Machine-learning estimates, not calculations

Compound	Functional	Remark	Work of interfacial separation [J m⁻²]
PtS2(0001) [P-3m1]/MgCl2(0001) [P-3m1] interface	ML-predicted r²SCAN+rVV10	-	0.2
ZrGe2(010) [Cmcm]/Mn2Au(001) [I4/mmm] interface	ML-predicted r²SCAN+rVV10	-	2.9
Pnma BaCl2(001) on I222 Ag2BaSnS4(010)	ML-predicted r²SCAN+rVV10	-	0.4
Al(111) [Fm-3m]/K3P(0001) [P63/mmc] interface	ML-predicted r²SCAN+rVV10	this method failed a lab check: work of separation	0.4
Pm-3m ErMg(100) on Fd-3m Ge(110)	ML-predicted r²SCAN+rVV10	this method failed a lab check: work of separation	2.9
Ru(0001) [P63/mmc]/YTaO4(001) [P2/c] interface	ML-predicted r²SCAN+rVV10	this method failed a lab check: work of separation	1.4
Pm-3m NdHg(111) on P63/mmc NiSb(0001)	ML-predicted r²SCAN+rVV10	-	2.8
TbAs(100) [Fm-3m]/GdInO3(10-10) [P63cm] interface	ML-predicted r²SCAN+rVV10	this method failed a lab check: work of separation	1.1
Pd7Se4(010) [P21212]/ThN(100) [Fm-3m] interface	ML-predicted r²SCAN+rVV10	-	2.8
Hf2Si(001) [I4/mcm]/Ti2O(10-10) [P-3m1] interface	ML-predicted r²SCAN+rVV10	-	4.2
ZrTe2(0001) [P-3m1]/Ti3AlN(110) [Pm-3m] interface	ML-predicted r²SCAN+rVV10	-	2.1
P63/mmc Ru(10-10) on Pm-3m FeRh(100)	ML-predicted r²SCAN+rVV10	-	4.7